{"compound": "monoclinic Co1 F15 Zr3", "space_group": "Cm, no. 8", "method": "ML-r²SCAN+U", "volume magnetization μ0M [T]": 0.047}
{"compound": "monoclinic Ca3 Ir1 O6", "space_group": "C2/m, no. 12", "method": "ML-r2SCAN meta-GGA", "volume magnetization μ0M [T]": 0.000}